We used a machine-learned model to estimate what the named method would give for every value below; these are not calculations or measurements. Some random noise has been added.

The ML-HSE06 data give the neutral binding energy (referenced to the two isolated neutral defects, positive if pairing is favoured) for a single N atom replacing P adjacent to interstitial C in GaP as 2.6 eV.
The ML-HSE06 data give the pair binding energy (neutral charge states, negative if unbound) for the Mo-on-Sn substitution next to the vanadium interstitial in SnO2 as about 2.58 eV.
The ML-HSE06 functional places the binding energy (neutral pair relative to its separate neutral parts, positive if bound) for the first-neighbour pair formed by Sr at a site normally held by Al and Ta on the Al sublattice in AlAs at 2.1 eV.
If you need the pairing energy (isolated neutral defects minus neutral pair, positive if bound) for Li at a site normally held by Si with a single Cr interstitial as its nearest neighbour in Si2N2O (Cmc21), ML-HSE06 gives 7.5 eV.
Question: For an interstitial Pt atom with interstitial O as its nearest neighbour in rutile TiO2, what is the binding energy (separated minus paired, all defects neutral) in ML-HSE06? Answer: 2.28 eV.
